These calculated values have been blurred a little, so none is exact.

The value we adopt for the approximate r2SCAN interfacial segregation energy (Si bulk reference) of nitrogen occupying Ge or Si lattice sites at the interface of Si$_{0.75}$Ge$_{0.25}$ on (110)-oriented silicon (1.19×10¹⁴ cm⁻²) (remark: another sort of site lies lower; the alloy is an ordered stand-in) is about -0.2 eV.
Approximate r2SCAN migration energy along [0 1 0] for Ge migration by the vacancy mechanism in Ga2O3 (C2/m, β-phase, on Ga's site, paired with a vacancy of Ga, charge -2): about 2.68 eV.
Going by approximate r²SCAN (VASP, relaxed), the change in electron Schottky barrier height for Sn-doped a-Ti$_{0.50}$Si$_{0.50}$/Si contact sample 14 (dopant on Si site 3, layer 1, coordination: 4 Ti + 2 Si) should be about -0.1 eV.
Density functional theory with approximate r2SCAN puts the activation energy for diffusion (E$_{a}$) for Ge migration by the vacancy mechanism in Mo (Im-3m, bcc, on Mo's site, paired with a vacancy of Mo) at 4.4 eV.
Method: approximate r²SCAN+rVV10 with HSE06 band edges; property: barrier height Φ$_{Bn}$; structure: Ni$_{3}$Se$_{2}$ (10-11) on a hexagonal CdS (10-10) substrate (remark: this method failed a lab check: a barrier's change between two metals on one substrate); value: 0.50 eV.
Note on the Mg$_{Ga}$–S$_{P}$ pair in zincblende GaP: pairing energy for neutral pair from neutral constituents (energy released on pairing) with approximate HSE06 is about 3.45 eV.
If you need the valence band discontinuity ΔE$_{v}$ (positive if higher in PtO$_{2}$) for a PbI$_{2}$/PtO$_{2}$ van der Waals heterostructure (remark: this method failed a lab check: barrier for holes), approximate r²SCAN+rVV10 with HSE06 band edges gives -1.24 eV.
For reference, the approximate r²SCAN+rVV10 with HSE06 band edges valence band discontinuity ΔE$_{v}$ (positive if higher in InGaZnO$_{4}$) for R3m InGaZnO4(11-20) on P3221 SiO2(10-10) is about 0.8 eV.
